Task: estimate the ML-r²SCAN result for crystalline Hf3ScN4/a-HfO2, interfacial oxygen 7 nm⁻² (remark: a learned potential made the glass).
Answer: W_sep (unrelaxed) 5.21 J m-2

Task: estimate the ML-RPBE result for a (331) slab of LuRh2Tl [Fm-3m, #225].
Answer: H adsorption energy (RPBE) -0.59 eV

Q: What does ML-r2SCAN+rVV10 give for a-La–B–O–N (34.9 at.% La, 8.7 at.% B, 38.3 at.% O and 18 at.% N) (remark: a learned potential made the glass)?
A: The material density is 5.86 g/cm3.

Task: estimate the ML-r²SCAN result for a-Si–Hf–Ba–P–O (13.4 at.% Si, 10.5 at.% Hf, 9.8 at.% Ba, 2.5 at.% P and 63.8 at.% O) (remark: a learned potential made the glass).
Answer: low-frequency dielectric constant 10.2